C2/c bismuth tetratitanate (100) on C2/c LSO(10-1) by ML-r²SCAN+rVV10 with HSE06 band edges → valence offset (film less substrate) 0.5 eV
triclinic Mg3ZnGa8(SeO3)16 (space group P1, triclinic) by ML-HSE06 → energy of formation -1.3 eV per atom
rhombohedral LaNiSn (space group R3, rhombohedral) by ML-PBEsol → bulk modulus 82 GPa
Ca2CuO2Br2 homobilayer by ML-r²SCAN+rVV10 (remark: this method failed a lab check) → work of separation 0.27 J/m²
monoclinic Cu2SnSiSe2Te2 (space group C2, monoclinic), Cu vacancy (V_{Cu}) by ML-HSE06 (remark: further charges may be stable) → transition level above valence band (0/-1) 0.0 eV
monolayer h-BN on a magnesium(10-10) electrode by ML-r²SCAN+rVV10 → unrelaxed work of separation 0.2 J/m²
tetragonal Ba7SnO8 (space group P4/mmm, tetragonal), single Ba ↔ Sn site swap, charge: 0 by ML-r²SCAN+U → energy to exchange two nearby atoms 0.6 eV
monolayer zirconium nitride chloride on a copper(110) electrode by ML-r²SCAN+rVV10 with HSE06 band edges (remark: this method failed a lab check) → electron barrier 0.1 eV
cubic Ca6Mn2NI (space group Fm-3m, cubic) by ML-HSE06 → predicted band gap 0.0 eV
Immm Rb2PtS2(011) on Cmm2 V2MoO8(100) by ML-r²SCAN+rVV10 with HSE06 band edges → valence offset (film less substrate) 1.5 eV
amorphous Lu20.8Zr20.8O29.2N29.2 by ML-r²SCAN with HSE06's shift (remark: a learned potential made the glass; this method failed a lab check) → predicted Tauc gap 3.1 eV
amorphous Si94Ba6 oxide by ML-r²SCAN+rVV10 (remark: a learned potential made the glass) → Young's modulus 63 GPa